The numbers that follow are not calculations or measurements: all are machine-learned estimates of what the specified method would give. Some random noise has been added.

The entry for the W-Sn pair (W_Ge–Sn_Ge) in rutile GeO2 (P42/mnm, no. 136) records the ML-estimated HSE06 binding energy (positive if they attract) (between neutral defects) as about 0.6 eV.
For As on Si's site next to interstitial Cr in 3C-SiC (F-43m), the ML-estimated HSE06 pairing energy (positive means attraction) for neutral pair from neutral constituents is 0.6 eV.
For the pairing energy (positive means attraction) for neutral defects of a pair made of substitutional carbon on the oxygen site and substitutional hydrogen on the oxygen site in α-OSn (No. 129), ML-estimated HSE06 yields about 0.6 eV.
The ML-estimated HSE06 prediction for the pair binding strength (energy by which the neutral pair lies below its separate neutral constituents) of a single W adatom next to O on the S sublattice in ML MoS₂ is 1.4 eV.
For the binding energy (positive if they attract) (between neutral defects) of a vacancy of Ce next to interstitial Al in ceria (CeO2) (Fm-3m), ML-estimated HSE06 yields 6.7 eV.
Next is Sb on As's site next to interstitial Li in zinc-blende AlAs (F-43m), where ML-estimated HSE06 puts the binding energy (positive if they attract) (between neutral defects) at 0.3 eV.
